None of the values below was calculated or measured; each is a machine-learned estimate of what the named method would yield. Some random noise has been added.

As for an overlayer of Au(111) on OsO2(110) (rutile structure) with an amount of Ti equivalent to 1/3 ML at the buried interface (remark: not checked against measurements), the relaxed film-substrate work of separation with estimated r2SCAN comes out at 1.48 J/m2.
Estimated r2SCAN+rVV10 relaxed adhesion energy (work per area to split the interface, minimized over which surface keeps the impurity) for the Nb(110)/Pb-ended PbTiO3(100) (tetragonal perovskite structure) boundary decorated with 12.2 atoms of F per square nanometre (remark: this method failed a lab check: a work of adhesion's change between two substrates): 0.3 J/m².
Q: What is the estimated r2SCAN work of adhesion (energy per area to part the interface into relaxed surfaces, leaving the impurity where the energy is lower) for the Au(001)-on-Si-ended FeSi-type CoSi(111) interface carrying 12.1 atoms/nm² of H (remark: not checked against measurements)? A: 0.8 J/m².
At the estimated r2SCAN+rVV10 level, the work of separation (relaxed, with the impurity staying on whichever surface gives the lower energy) for the Zn(0001)-on-β-YF3-type YF3(010) interface carrying 10.8 Si atoms per square nanometre (remark: this method failed a lab check: a work of adhesion's change between two substrates) is 0.3 J/m².
Result for a layer of K(110) on a substrate of Ta-ended TaN(0001) (tungsten carbide structure) with Cl at a coverage of 2.50 ML sandwiched between them (remark: this method has passed no lab check, and failed one on pairs that react), estimated r2SCAN+rVV10 level, relaxed work of separation: 0.41 J/m2.
Our estimated r2SCAN+rVV10 estimate of the work of separation for B-ended aluminium diboride-type VB2(0001) coated with Al(111), with an amount of S equivalent to 3/4 ML at the boundary (remark: this method has passed no lab check, and failed one on pairs that react) is 0.4 J/m².
The value we adopt for the estimated r2SCAN relaxed work of separation (impurity left on the energetically preferred surface) of the interface between K(110) and Ta-ended tungsten carbide-type TaN(0001) containing 1.0e15 B atoms per square centimetre (remark: not checked against measurements) is about 1.42 J/m².
